A fitted model's guesses (not first-principles results):

Within ML-r2SCAN, a neutral Va(Na) center in Na₂ReF₆ [P4₂/mnm] (at the Na-rich extreme) is found to have a formation energy of 4.28 eV.
a Pm-3m SrMg(111)/P-62m SrP(10-10) junction was studied in ML-r2SCAN+rVV10 (remark: this method failed a lab check), where its work of separation equals 1.30 J/m².